Estimated by a model fitted to DFT

RbLuO₂(10-14) (R-3m)/La₃TaO₇(110) (Cmcm) interface by surrogate r²SCAN+rVV10 => interfacial work of separation 1.2 J/m^2
CuPd(110) bonded to pentatungsten trisilicide (101) by surrogate r²SCAN+rVV10 (remark: this method has passed no lab check, and failed one on pairs that react) => interfacial work of separation 3.9 J/m^2
Bi₄O₇(100) (P-1)/gallium selenide (0001) (P6₃/mmc) interface by surrogate r²SCAN+rVV10 => interfacial work of separation 0.2 J/m^2
tungsten disilicide (110) (I4/mmm)/ytterbium disilicide (10-11) (P6/mmm) interface by surrogate r²SCAN+rVV10 => interfacial work of separation 2.2 J/m^2
NdHg(111) (Pm-3m)/titanium disilicide (001) (Fddd) interface by surrogate r²SCAN+rVV10 => interfacial work of separation 2.3 J/m^2
F-43m YNiSb(110) on F-43m AlP(110) by surrogate r²SCAN+rVV10 => interfacial work of separation 1.5 J/m^2
Fm-3m CoSi2(110) on P63/mmc GaS(0001) by surrogate r²SCAN+rVV10 (remark: this method failed a lab check: work of separation) => interfacial work of separation 0.4 J/m^2
scandium arsenide (100) (Fm-3m)/magnesium scandium sulfide (100) (Fd-3m) interface by surrogate r²SCAN+rVV10 (remark: this method failed a lab check: work of separation) => interfacial work of separation 0.8 J/m^2
diyttrium carbide (10-14) (R-3m)/strontium metasilicate (100) (C2/c) interface by surrogate r²SCAN+rVV10 (remark: this method failed a lab check: work of separation) => interfacial work of separation 1.1 J/m^2
NdMg₂(111) (Fd-3m)/ruthenium(10-10) (P6₃/mmc) interface by surrogate r²SCAN+rVV10 => interfacial work of separation 3.8 J/m^2
scandium trialuminide (111) (Pm-3m)/yttrium diboride (10-10) (P6/mmm) interface by surrogate r²SCAN+rVV10 => interfacial work of separation 3.6 J/m^2
TiGa₃(112) (I4/mmm)/Rb₂HgO₂(110) (I4/mmm) interface by surrogate r²SCAN+rVV10 (remark: this method failed a lab check: work of separation) => interfacial work of separation 1.1 J/m^2